Estimates, from a fitted model

For each compound: ML-estimated total thermal conductivity [W/(m K)]; ML-estimated bulk modulus [GPa]; ML-estimated enthalpy of formation [eV/atom]
Ag$_3$AsSe$_4$, 0.371 39.3 -0.11
CuCo0.76Sn1.24S4, 1.46 75 -0.54
AgPrSeO, 1.65 76 -2.09
Tm2Mo5O13, 4.00 163 -2.58
Y$_3$VO$_7$, 1.72 137 -3.54
HgAl$_2$CaS$_5$, 0.94 46.2 -1.35
LaAgSn, 2.07 62 -0.64
AgMgBi, 12.7 52 -0.17
GeSe$_{0.1}$S$_{0.9}$, 1.46 36.4 -0.34
Pb2IF5, 0.57 39.4 -1.98
TlLaSe2, 1.07 35.7 -1.58